Read every value below as a machine-learned estimate of what the stated method would give, not as a calculation or measurement. Some random noise has been added.

For a Nb interstitial defect complexed with a Fe interstitial defect in cubic ZnTe, the estimated HSE complex binding energy (positive = bound) for neutral pair from neutral constituents is about 2.28 eV.
The estimated r²SCAN+rVV10 relaxed adhesion energy (work per area to split the interface, minimized over which surface keeps the impurity) for the Au(001)/ScB$_{2}$(10$\bar{1}$1) interface after the addition of Si at 11.5 atoms per nm² (remark: this method has passed no lab check, and failed one on pairs that react) is 2.2 J/m².
If estimated HSE is used for the Cl-Zr pair (Cl_Te–Zr_i) in zinc-blende cadmium(II) telluride, the resulting binding energy of the complex (> 0 is attractive) for neutral pair from neutral constituents is about 0.76 eV.
The predicted binding energy Eb for neutral pair from neutral constituents (positive = bound) for substitutional Ti next to substitutional Ru (Ti(Si)–Ru(Si)) in diamond cubic Si (Fd-3m, #227), using estimated HSE, is 1.14 eV.
Result for a boron–sulfur defect pair (B<sub>i</sub>–S<sub>As</sub>) in GaAs, estimated HSE level, complex binding energy (energy cost of separating the pair) for neutral defects: 1.2 eV.
Estimated r²SCAN puts the relaxed separation energy per unit area for Ag(111) on SrO(001) with O at 1 monolayer coverage where the two meet (remark: not checked against measurements) at 1.0 J/m².
Estimated r²SCAN predicts the relaxed work of separation for the Ru(0001)/quartz-type GeO$_{2}$(0001) boundary decorated with H at a coverage of 3/4 ML (remark: not checked against measurements) to be 0.3 J/m².
The estimated r²SCAN+rVV10 number for the work of separation (relaxed, with the impurity staying on whichever surface gives the lower energy) of the Os(0001)-on-PbF$_{2}$(110) interface carrying B impurities at 1.1e15 cm⁻² (remark: this method failed a lab check: a work of adhesion's change between two substrates) is 1.5 J/m².
The estimated HSE result for the binding energy (positive if they attract) (between neutral defects) of a defect pair of an interstitial O atom and a substitutional Mn impurity in Ge is 1.40 eV.
In this work, the binding energy (positive if they attract) (between neutral defects) for H on C's site next to La on Si's site in 3C-SiC (F-43m) at the estimated HSE level is 3.04 eV.
Using estimated r²SCAN, we find that the solute segregation energy (energy with the dopant at its preferred interface site less that with it in the semiconductor) for a substitutional Bi atom at the boundary between SiGe$_{3}$(001) and a film of a-Tm$_{0.7}$Al$_{0.3}$O$_{0.91}$N$_{0.39}$ (remark: an idealized interface; a learned potential made the glass) is about -1.7 eV.
The work of separation (relaxed, with the impurity staying on whichever surface gives the lower energy) that estimated r²SCAN+rVV10 assigns to the Tl(0001)/PtCoO$_{2}$(11$\bar{2}$0) interface after the addition of a sheet density of 4.6e14 B atoms per cm² (remark: this method has passed no lab check, and failed one on pairs that react) is about 0.76 J/m².
For the best-site segregation energy of Se occupying one Ge site where Ti$_{2}$Ga$_{3}$ meets Ge(111) (remark: an idealized interface), estimated r²SCAN yields -2.15 eV.
Method: estimated HSE; property: E$_{b}$ (energy cost of separating the pair) for neutral defects; structure: a defect pair of oxygen-site bromine and a nitrogen interstitial in wurtzite beryllium oxide (P6$_{3}$mc); value: 3.9 eV.
